(101̄)-oriented double perovskite Ca₂InO₆Sb surface / ML-r2SCAN / VBM depth below vacuum: 6.11 eV
(101)-oriented RbS₄SbSi surface in P2₁/m / ML-r2SCAN+rVV10 / VBM depth below vacuum: 5.31 eV
(001)-oriented Mn₄SiTe₂ surface in I4/mmm / ML-r2SCAN+rVV10 / VBM depth below vacuum: 5.02 eV
GaSeCl in P-3m1, (10-11) surface / ML-r2SCAN+rVV10 / VBM depth below vacuum: 6.91 eV